Output of a DFT surrogate for known or invented materials (not first-principles results):

We ran an ML model of a dielectric-dependent hybrid + SOC on Sr0.5Pb0.5Zr0.5Sn0.5O3/PbZr0.5Sn0.5O3 on Ba0.5Sr0.5Zr0.75Ti0.25O3(001) (remark: this method failed a lab check) and found that its hole barrier from the first layer into the second is -0.02 eV.
When glassy SiO2-SrO-La2O3 (39.1 mol% SrO and 14.9 mol% La2O3, balance SiO2) is calculated with an ML model of a learned potential, the density is 4.32 g/cm³.
When H_i in perovskite RhLaO3 is calculated with ML-HSE06 (remark: further charges may be stable), the transition level above valence band (+1/0) is 1.78 eV.
We ran ML-r2SCAN on Al2CoSi (101) [No. 139] and found that its work function is 4.40 eV.
When germanium dissolved at low concentration in gamma-Ni is calculated with ML-r2SCAN, the heat of solution from its element is -0.78 eV.
We ran ML-r²SCAN+rVV10 on orthorhombic Ni2Si(001) grown on high-temperature BaSiO3(001), coincidence cell 2 (remark: this method failed a lab check) and found that its work of separation is 1.09 J/m².
When glassy Ge56Se19As13S12 is calculated with ML-r²SCAN+rVV10 (remark: a learned potential made the glass), the Young's modulus is 46.0 GPa.
We ran ML-r²SCAN with HSE06's shift on amorphous S10Se90 (remark: a learned potential made the glass; this method failed a lab check) and found that its predicted Tauc gap is 1.52 eV.